Pd9CaBa2(10-14) surface in R-3m; ML-r2SCAN; electron work function 3.28 eV
Cr3FeO6 in R3; ML-r2SCAN+U and HSE06; static dielectric constant κ 13.4
IrSi/N-terminated diamond (100) contact; ML-r2SCAN; energy per unit interface area 3.53 J/m2
P63/mmc MoS2(0001) on R-3m B(01-12); ML-r2SCAN+rVV10 with HSE06 band edges; valence band offset ΔE_v (positive if lower in B) -0.16 eV
SiRuO4H2 in P2_1; ML-HSE06, on the structure from r2SCAN+U; optical permittivity ε_opt 3.87
melt-quenched amorphous Ge0.59Se0.33S0.08; an ML model of a learned potential; density (d) 4.55 g cm⁻³
Bi3TeSe2 in P-3m1; ML-r2SCAN+rVV10; plasma energy ħω_p 0.39 eV
melt-quenched amorphous Ta0.64Y0.36O2.14; ML-r2SCAN (remark: a learned potential made the glass); static dielectric constant 18.9
BaSrMnS3 in Pnma; ML-HSE06; estimated band gap 2.82 eV
La2Ir3SbAs4 in P-4m2; ML-r2SCAN; formation energy -0.85 eV per atom
Ga2Eu3P4 in C2/c; ML-r2SCAN; plasma energy ħω_p 0.32 eV
Fm-3m RbF(100) on I41/a SrMoO4(001); ML-r2SCAN+rVV10 (remark: this method failed a lab check); work of separation per unit area 0.52 J/m2
melt-quenched amorphous Al0.53Y0.4Ge0.07O1.53; ML-r2SCAN+rVV10 (remark: a learned potential made the glass); elastic modulus 122 GPa
NbNa3F8 in Pna2_1; ML-r2SCAN; static dielectric constant κ 6.9
amorphous Zn54Zr46 oxide; ML-r2SCAN+rVV10 (remark: a learned potential made the glass); elastic modulus 114 GPa
Mn in I-43m, dilute Al solute; ML-r2SCAN; solution energy E_sol (elemental solute reference) -0.81 eV